Properties predicted by machine learning for known or invented materials (not simulated directly).

Cr₄V₂Ti₇YS₂₀ (No. 216) / ML-DFT (r2SCAN) / average phonon wavenumber 239 cm^-1
Ta₃SCl₇ (No. 8) / ML-r²SCAN+rVV10 shifted to the HSE06 gap / estimated absorption onset relative to the band gap 0.02 eV